A fitted model's guesses for possibly hypothetical materials (not calculations):

When orthorhombic Sc$_{6}$Cu$_{5}$In [Cmmm] is calculated with ML-r²SCAN, the resistivity times mean free path along worst axis is 15.9 ×10⁻¹⁶ Ω m².